Formula & Functional & Remark & Formation energy [eV/atom] \\
\hline
amorphous Al58Si34Ta8 oxide & ML-r2SCAN meta-GGA & a learned potential made the glass & -3.02 \\
amorphous S39As21Te32Se8 & ML-r2SCAN+D3 & a learned potential made the glass & 0.02 \\
non-crystalline As14Sb17Te17Se52 (at.%) & ML-r2SCAN+D3 & a learned potential made the glass & -0.05 \\
non-crystalline Ge12As20S68 (at.%) & ML-r2SCAN+D3 & a learned potential made the glass & -0.13 \\
non-crystalline (SiO2)0.851(Ta2O5)0.08(Y2O3)0.069 & ML-r2SCAN meta-GGA & a learned potential made the glass & -3.01 \\
non-crystalline GaO0.83N0.447 & ML-r2SCAN meta-GGA & a learned potential made the glass & -1.66 \\
amorphous S38Se62 & ML-r2SCAN+D3 & a learned potential made the glass & 0.08 \\
non-crystalline Ge26Si5Te27Se42 (at.%) & ML-r2SCAN+D3 & a learned potential made the glass & -0.11 \\
amorphous Sb32Ge21S47 & ML-r2SCAN+D3 & a learned potential made the glass & -0.14 \\
amorphous Ti38Si31Sc19Ta12 oxide & ML-r2SCAN meta-GGA & a learned potential made the glass & -3.06 \\
non-crystalline (SiO2)0.758(Al2O3)0.174(Ta2O5)0.068 & ML-r2SCAN meta-GGA & a learned potential made the glass & -2.95 \\
non-crystalline Ge34Sb12Se38S16 (at.%) & ML-r2SCAN+D3 & a learned potential made the glass & -0.15 \\
non-crystalline Ge23As14Te17S46 (at.%) & ML-r2SCAN+D3 & a learned potential made the glass & -0.13 \\
amorphous As8Ge6Se73Te13 & ML-r2SCAN+D3 & a learned potential made the glass & 0.03 \\
non-crystalline (La2O3)0.496(Al2O3)0.214(SiO2)0.291 & ML-r2SCAN meta-GGA & a learned potential made the glass & -3.45 \\
non-crystalline Si0.81Mg0.11Y0.08O0.984N0.578 & ML-r2SCAN meta-GGA & a learned potential made the glass & -2.21 \\
amorphous Ga22Si11Sb13Te54 & ML-r2SCAN+D3 & a learned potential made the glass & -0.14 \\
amorphous As92Al8 oxide & ML-r2SCAN meta-GGA & a learned potential made the glass & -1.89 \\
non-crystalline (SiO2)0.726(Sc2O3)0.153(La2O3)0.121 & ML-r2SCAN meta-GGA & a learned potential made the glass & -3.26 \\
non-crystalline Ga8As19Te32Se41 (at.%) & ML-r2SCAN+D3 & a learned potential made the glass & -0.06 \\
amorphous As24Te56Se20 & ML-r2SCAN+D3 & a learned potential made the glass & 0.09 \\
non-crystalline (Al2O3)0.221(La2O3)0.207(SiO2)0.371(MgO)0.2 & ML-r2SCAN meta-GGA & a learned potential made the glass & -3.26 \\
non-crystalline (Sc2O3)0.347(SiO2)0.347(TiO2)0.264(Y2O3)0.042 & ML-r2SCAN meta-GGA & a learned potential made the glass & -3.33 \\
non-crystalline Ga8Ge18Te5S69 (at.%) & ML-r2SCAN+D3 & a learned potential made the glass & -0.23 \\